Approximate values from a learned model for materials that may not exist (not simulated directly)

When Pa(SO4)2Br in P-3m1 is calculated with ML-PBEsol+U, the clamped-ion polarisability is 23.1 Å³ per formula unit. We ran ML-hybrid DFT (HSE06) on Rb3AlO3 in C2/m and found that its clamped-ion polarisability is 11.6 Å³ per formula unit. We ran ML-DFT (r2SCAN) on neodymium oxytelluride (Nd2O2Te) in No. 139 and found that its clamped-ion polarisability is 16.2 Å³ per formula unit. When Cu2Mg11S12 in No. 164 is calculated with ML-hybrid DFT (HSE06), the clamped-ion polarisability is 57.5 Å³ per formula unit. We ran ML-r2SCAN and r2SCAN+rVV10 on ZrSe2Te in No. 11 and found that its clamped-ion polarisability is 20.2 Å³ per formula unit. We ran ML-hybrid DFT (HSE06) on Ba4Zn2P2IrO14 in No. 5 and found that its clamped-ion polarisability is 36.1 Å³ per formula unit. We ran ML-hybrid DFT (HSE06) on Ga2Fe2CuNi4N2O16 in P-1 and found that its clamped-ion polarisability is 36.5 Å³ per formula unit. We ran ML-r2SCAN and r2SCAN+rVV10 on LaScSe3 in No. 62 and found that its clamped-ion polarisability is 21.7 Å³ per formula unit. When Ce2Y2UO10 in No. 6 is calculated with ML-DFT (r2SCAN), the clamped-ion polarisability is 28.6 Å³ per formula unit. We ran ML-hybrid DFT (HSE06) on ScAsO3 in No. 160 and found that its clamped-ion polarisability is 8.0 Å³ per formula unit. When IrAsSe in Pca21 is calculated with ML-hybrid DFT (HSE06), the clamped-ion polarisability is 10.3 Å³ per formula unit. We ran ML-r2SCAN and r2SCAN+rVV10 on Zr3Ni4As4 in I-42m and found that its clamped-ion polarisability is 39.1 Å³ per formula unit. When CsKV6I3Br12 in No. 2 is calculated with ML-hybrid DFT (HSE06), the clamped-ion polarisability is 74 Å³ per formula unit. When Ba4IrO6 in No. 167 is calculated with ML-hybrid DFT (HSE06), the clamped-ion polarisability is 24.2 Å³ per formula unit. We ran ML-hybrid DFT (HSE06) on NaInF3 in No. 12 and found that its clamped-ion polarisability is 6.02 Å³ per formula unit. We ran ML-hybrid DFT (HSE06) on CdZn2Te3 in No. 9 and found that its clamped-ion polarisability is 29.5 Å³ per formula unit. When Ac3TaO7 in No. 2 is calculated with ML-hybrid DFT (HSE06), the clamped-ion polarisability is 22.1 Å³ per formula unit. We ran ML-DFT (r2SCAN) on Ba7Hf(BO3)6 in R-3 and found that its clamped-ion polarisability is 47.4 Å³ per formula unit. We ran ML-DFT (r2SCAN) on NaPt in No. 14 and found that its clamped-ion polarisability is 8.6 Å³ per formula unit. When CoRuF6 in No. 148 is calculated with ML-hybrid DFT (HSE06), the clamped-ion polarisability is 8.8 Å³ per formula unit. When AgHg2LaTe4 in No. 31 is calculated with ML-hybrid DFT (HSE06), the clamped-ion polarisability is 47.8 Å³ per formula unit. We ran ML-r2SCAN+U and HSE06 on Cd3CoTeO6 in Cmm2 and found that its clamped-ion polarisability is 19.0 Å³ per formula unit. We ran ML-DFT (r2SCAN) on tin(IV) iodate (Sn(IO3)4) in No. 2 and found that its clamped-ion polarisability is 31.7 Å³ per formula unit. When Na3SrMg3AlF14 in No. 14 is calculated with ML-DFT (r2SCAN), the clamped-ion polarisability is 14.6 Å³ per formula unit.